ML estimates

crystal & space group & method & result \\
\hline
Ho$_{3}$Pt$_{4}$Th$_{4}$ & Immm & ML-r2SCAN meta-GGA & D(E$_{F}$) 0.90 per eV per atom \\
BaAg$_{6}$Si & R$\bar{3}$m & ML-r2SCAN meta-GGA & minimum Drude plasma frequency over polarization directions 3.52 eV \\